Surrogate-model predictions for real and hypothetical materials:

When Rh (001) on LaAlO3 (10−10) is calculated with ML-r2SCAN+rVV10 with HSE06 band edges, the Schottky barrier height for electrons is 2.40 eV.
We ran ML-r2SCAN+rVV10 with HSE06 band edges on Al3Sc(111) on ZnO(11−20) (wurtzite structure) and found that its Schottky barrier height for electrons is -0.28 eV.
When Cd (0001) on KMgF3 (110) is calculated with ML-r2SCAN+rVV10 with HSE06 band edges, the Schottky barrier height for electrons is 3.06 eV.
We ran ML-r2SCAN+rVV10 with HSE06 band edges on Pb (111) on Na2O (111) and found that its Schottky barrier height for electrons is 1.93 eV.
We ran ML-r2SCAN+rVV10 with HSE06 band edges on Pd(111) on Li2O(111) (antifluorite structure) and found that its Schottky barrier height for electrons is 5.19 eV.
When Re (0001) on CaMoO4 (112) is calculated with ML-r2SCAN+rVV10 with HSE06 band edges, the Schottky barrier height for electrons is 0.74 eV.
When AgMg (110) on LaPO4 (001) is calculated with ML-r2SCAN+rVV10 with HSE06 band edges, the Schottky barrier height for electrons is 2.26 eV.
We ran ML-r2SCAN+rVV10 with HSE06 band edges on Pb (111) on YAlO3 (001) and found that its Schottky barrier height for electrons is 3.40 eV.